Estimates for ideal, clean interfaces

zirconium silicon selenide (001)/strontium hydride chloride (001)
functional: ML-r2SCAN+rVV10
remark: this method failed a lab check: work of separation
work of separation: 0.22 J/m²